CoGdTeO6 (space group P-31c) by ML-r2SCAN+U -> valence-band hole effective mass 6.5 m0
CuBa6N2 (space group C2/m), (1 0 -1) surface by ML-r2SCAN+rVV10 -> surface energy per unit area 0.32 J m-2
Li2Ni4Sb2As4S11 (space group P-1) by ML-DD-RSH-CAM with spin-orbit coupling -> estimated band gap 1.80 eV
Bi6Sc4La10Te5 (space group Amm2) by ML-r2SCAN+rVV10 -> E_form -1.29 eV/atom
RbThAgAs2 (space group P3m1) by ML-HSEsol (remark: without LO-TO splitting) -> highest Γ-point phonon frequency 188 cm^-1
BeMgSe2 (space group P-42_1m) by ML-HSE06 -> ε∞ 4.97
Tl3Bi3NpS8 (space group R-3m), at 300 K by ML-r2SCAN+rVV10 -> κL (isotopically pure) 0.88 W m⁻¹ K⁻¹
ordered Ca0.25Sr1.75GaNbO6 (space group P-43m), (1 1 0) surface by ML-r2SCAN -> surface energy per unit area 1.41 J m-2
a-SiO2/(Na,Ho)Ox/a-HfO2 (Na:Ho = 75:25 in the interlayer) by ML-r2SCAN (remark: a learned potential made the glass; this method failed a lab check; the HfO2 is largely crystalline) -> Vt shift -1.347 V
NaSb0.5Ta0.5O3/Ba0.5Ca0.5Sn0.75Ti0.25O3 on SrTiO3(001) by an ML model of a dielectric-dependent hybrid with spin–orbit coupling (remark: this method failed a lab check) -> Ev(NaTa0.5Sb0.5O3) - Ev(Ba0.5Ca0.5Sn0.75Ti0.25O3) -0.22 eV
amorphous Y85Si15 oxide by ML-r2SCAN (remark: a learned potential made the glass) -> total dielectric constant (electronic + ionic) 16.5
Y0.6Al0.4O0.93N0.38 glass by ML-r2SCAN+rVV10 (remark: a learned potential made the glass) -> energy of formation -2.96 eV/atom
a-SiO2/(Ti,La)Ox/a-HfO2 (Ti:La = 75:25 in the interlayer) by ML-r2SCAN (remark: a learned potential made the glass; this method failed a lab check; the HfO2 is largely crystalline) -> Vt shift -0.219 V
Ge3N4 (space group Cmcm), (112) surface by ML-r2SCAN -> ionisation energy 5.64 eV
YCaSbTe (space group P4/mmm), (1 1 0) surface by ML-r2SCAN+rVV10 -> surface energy per unit area 0.60 J m-2
TaTiAlO6 (space group P-1) by ML-r2SCAN -> static k value 26.8